ML estimates for materials that may not exist

| Compound | Symmetry | Method | Remark | top zone-centre optical mode [cm^-1] |
|---|---|---|---|---|
| monoclinic gallium telluride | C2/m | ML-r2SCAN+rVV10 | without LO-TO splitting | 278 |
| tetragonal As1 O1 Sm1 Zn1 | P4/nmm | ML-r2SCAN | without LO-TO splitting | 485 |
| rhombohedral Tl₂YInSe₄ (thallium yttrium indium selenide) | R3̄m | ML-r2SCAN | without LO-TO splitting | 203 |
| orthorhombic Al1 B1 Mn1 O4 | Pnma | ML-r2SCAN | without LO-TO splitting | 1130 |
| monazite-type strontium selenate | - | ML-r2SCAN | without LO-TO splitting | 914 |
| monoclinic ordered Cs₀.₅K₀.₅AlAs₂O₇ | C2 | ML-r2SCAN | without LO-TO splitting | 974 |
| Y(SeO4)F | C2/m | ML-r2SCAN | without LO-TO splitting | 970 |
| trigonal GaCrSe₃ (gallium chromium selenide) | P31c | ML-r2SCAN+rVV10 | without LO-TO splitting | 313 |
| orthorhombic Ga₂HfO₅ (gallium hafnium oxide) | Pbam | ML-r2SCAN | without LO-TO splitting | 805 |
| monoclinic Ba₂LaMn₅S₆ (barium lanthanum manganese sulfide) | C2/m | ML-r2SCAN | without LO-TO splitting | 341 |
| CoO(PO4) | F23 | ML-r2SCAN | without LO-TO splitting | 1210 |
| monoclinic Ca₅TaNb₃O₁₅ (calcium tantalum niobium oxide) | P2/m | ML-r2SCANh | without LO-TO splitting | 902 |
| monoclinic BiZrTaO₆ (bismuth zirconium tantalum oxide) | C2/m | ML-r2SCAN | without LO-TO splitting | 789 |
| monoclinic F2 S1 Se1 Y2 | P2₁/m | ML-r2SCAN | without LO-TO splitting | 412 |
| monoclinic Al3 B4 La1 O12 | C2/m | ML-r2SCAN | without LO-TO splitting | 1393 |
| triclinic Ge7 O16 Ti1 | P1̄ | ML-HSE06 | without LO-TO splitting | 867 |
| orthorhombic Li₅CaF₇ (lithium calcium fluoride) | Cmcm | ML-r2SCAN | without LO-TO splitting | 572 |
| orthorhombic As1 Bi1 La2 Se2 | Pnma | ML-r2SCAN | without LO-TO splitting | 199 |
| tetragonal CaLa₄S₅ (calcium lanthanum sulfide) | I4/m | ML-r2SCAN+rVV10 | without LO-TO splitting | 274 |
| monoclinic Sr₄Ca₃Ta₆O₂₂ (strontium calcium tantalum oxide) | Cc | ML-HSE06 | without LO-TO splitting | 929 |
| hexagonal NaBF₆·3H₂O | P6₃mc | ML-r2SCAN+rVV10 | without LO-TO splitting | 3775 |
| SrPtZn2 | Cmcm | ML-r2SCAN | without LO-TO splitting | 188 |
| rhombohedral Y₂Ho₆In₂S₁₅ (yttrium holmium indium sulfide) | R3m | ML-r2SCAN | without LO-TO splitting | 358 |
| Mg3Al4GaSi2BiAs8 | I-4 | ML-r2SCAN+rVV10 | without LO-TO splitting | 405 |
| monoclinic Nd₂GaLuTe₆ (neodymium gallium lutetium telluride) | P2₁/c | ML-HSE06 | without LO-TO splitting | 193 |
| BaSn4(PO4)6 | R-3 | ML-r2SCAN | without LO-TO splitting | 1231 |
| tetragonal Al1 O4 Ra1 | I4₁/a | ML-r2SCANh | without LO-TO splitting | 1019 |
| triclinic Ag₂ScRuO₅ (silver scandium ruthenium oxide) | P1 | ML-r2SCAN | without LO-TO splitting | 691 |
| tetragonal NaAlTe₂ (sodium aluminum telluride) | I4̄2d | ML-r2SCAN+rVV10 | without LO-TO splitting | 325 |
| monoclinic Cu1 Li4 Ni3 O16 Sb4 | C2/c | ML-r2SCAN+U | without LO-TO splitting | 720 |
| rhombohedral As14 Ge3 Mg1 Sr14 | R32 | ML-r2SCAN+rVV10 | without LO-TO splitting | 262 |
| monoclinic B2 C2 Mg1 | P2 | ML-r2SCAN | without LO-TO splitting | 1277 |